# Estimates from a network trained on simulations for real and hypothetical materials (not calculations)

Within ML-DFT-r2SCAN, an isolated Mn solute atom in face-centered cubic vanadium metal is found to have a solution enthalpy referenced to the pure solute element of -0.33 eV. Within ML-DFT-r2SCAN, W3Pt on a ZrO2 substrate, with 7 interfacial O atoms per nm² (remark: a learned potential made the glass) is found to have an ideal work of separation with unrelaxed surfaces of 2.62 J m-2. Sr2YOsO6 (strontium yttrium osmium oxide) (#4) was studied in ML-DFT-r2SCAN, where its predicted band gap equals 1.04 eV. Within ML-DFT-r2SCAN, Sr3Rh2O7 (strontium rhodium oxide) (#139) is found to have an elastic shear modulus of 72 GPa. Interstitial H in ZrSn2O6 (P-31m) was studied in an ML model of the study of a defect (r2SCAN, against HSE06's band edges, with one trapped carrier's self-interaction removed) (remark: further charges may be stable), where its ΔEf of the defect at midgap under optimal growth conditions for its formation equals -0.08 eV. 56.6HfO2-20.5Al2O3-22.9SiO2 glass (mol%) was studied in ML-r2SCAN with HSE06's shift (remark: a learned potential made the glass; this method failed a lab check), where its predicted Tauc-plot optical bandgap equals 5.84 eV. BiIrBr6 (P23) was studied in ML-r2SCAN+rVV10, where its hole eff. mass equals 4.3 m0. Cs2K4Ta3Ag3Se12 (#70) was studied in ML-r2SCAN and r2SCAN+rVV10, where its static dielectric constant equals 7.4. a ScCu contact on O-terminated diamond(110) was studied in ML-r2SCAN with HSE06 band edges (remark: this method failed a lab check), where its electron Schottky barrier equals 3.56 eV. Within ML-DFT-r2SCAN, Pd4BiAs (palladium bismuth arsenide) (#15) is found to have an incompressibility of 122 GPa. C15 YRh2(100) covered by rhombohedral BiFeO3(11-20) was studied in ML-r2SCAN+rVV10 (remark: this method failed a lab check), where its work of interfacial separation equals 3.44 J m-2. Within ML-r2SCAN+rVV10, an isolated Gd solute atom in elemental antimony (#166) is found to have a solution enthalpy referenced to the pure solute element of -0.81 eV.